These calculated values have been blurred a little, so none is exact

| crystal | symmetry | case | theory | remark | result |
|---|---|---|---|---|---|
| zinc-blende GaAs | F-43m | complex of Sn occupying one Ga site and Te at a site normally held by As at nearest-neighbour separation | approximate HSE06 | - | defect-pair binding energy for Sn_Ga(+1) + Te_As(+1) → Sn_Ga–Te_As(+2) -0.76 eV |
| diamond cubic Si | - | Ga atom occupying a Si site paired with P substituting for Si | approximate HSE06 | - | binding energy (positive if they attract) (Ga_Si(-1) + P_Si(+1) → Ga_Si–P_Si(0)) 0.9 eV |
| monoclinic HfO2 | - | Lu on Hf's site next to Ti on Hf's site | approximate HSE06 | - | complex binding energy, Lu_Hf(+1) + Ti_Hf(+1) → Lu_Hf–Ti_Hf(+2) 0.52 eV |
| wurtzite AlN | - | complex of substitutional calcium on the aluminum sublattice and germanium in place of one aluminum atom | approximate HSE06 | - | binding energy for E_F pinned at the valence band's top 0.04 eV |
| wurtzite GaN | P63mc | nearest-neighbor pair of an In atom occupying a Ga site and C on the N site | approximate HSE06 | - | binding energy (positive if they attract) (C_N(0) + In_Ga(0) → C_N–In_Ga(0)) 0.09 eV |
| zircon-type HfSiO4 | - | F on O's site next to a vacancy of O | approximate HSE06 | - | defect-pair binding energy for F_O(+1) + v_O(+2) → F_O–v_O(+3) -0.06 eV |
| α-quartz SiO2 | P3221 | Al_Si substitutional defect with substitutional Sn on the Si site as its nearest neighbour | approximate HSE06 | - | defect-pair binding energy for Al_Si(-1) + Sn_Si(0) → Al_Si–Sn_Si(-1) -0.23 eV |
| 3C-SiC | - | C monovacancy in the first coordination shell of the N-on-C substitution | approximate HSE06 | - | pair binding energy at total charge +1 -0.19 eV |
| SiGe, ordered as zinc blende (the real alloy is random) | - | substitutional P on the Ge site next to the Si monovacancy | approximate HSE06 | - | binding energy associated with P_Ge(+1) + v_Si(0) → P_Ge–v_Si(+1) 0.75 eV |
| rock-salt MgO | - | Sc_Mg-V_O complex | approximate HSE06 | - | energy gain upon Sc_Mg(+1) + v_O(+2) → Sc_Mg–v_O(+3) -1.34 eV |
| 2H-WS2 | P63/mmc | Ta on W's site next to a vacancy of S | approximate HSE06 | - | binding energy of the -1 complex -0.64 eV |
| crystalline InGaZnO4, with Ga and Zn ordered in rows | - | F_O-Sn_Ga pair | approximate HSE06 | - | complex binding energy with E_F at the conduction band's bottom -0.18 eV |
| diamond | - | one Be atom in place of a host C atom directly beside B occupying one C site | approximate HSE06 | - | pair binding energy at total charge -2 -0.73 eV |
| α-Al2O3 | - | Mg at an Al site beside C at an O site | approximate HSE06 | - | binding energy associated with C_O(+2) + Mg_Al(-1) → C_O–Mg_Al(+1) 0.84 eV |
| alpha-quartz GeO2 | - | substitutional hafnium on the germanium sublattice next to a nitrogen atom occupying an oxygen site | approximate HSE06 | - | binding energy associated with Hf_Ge(0) + N_O(-1) → Hf_Ge–N_O(-1) -0.53 eV |
| GaSb-I | - | complex of the Ga_Sb substitutional defect and the Ga-on-Sb substitution at nearest-neighbour separation | approximate HSE06 | Ga_Sb(-1) may not be converged | defect-pair binding energy for Ga_Sb(-1) + Ga_Sb(-1) → Ga_Sb–Ga_Sb(-2) 0.01 eV |